Rough figures, taken from calculations and perturbed at random

| Formula | System | Functional | Remark | Result |
|---|---|---|---|---|
| α-Al2O3 | 1NN complex of C at a site normally held by Al with O at an interstitial site | approximate HSE06 | some electrons of C_Al–O_i(-5) may be the host's own; C_Al–O_i(-5) may not be converged | -3/-5 charge-state transition energy above the VBM 6.56 eV |
| 4H-SiC | Be occupying one Si site adjacent to one B atom in place of a host C atom | approximate HSE06 | B_C–Be_Si can rearrange into a lower defect | -1/-2 level relative to the VBM 2.22 eV |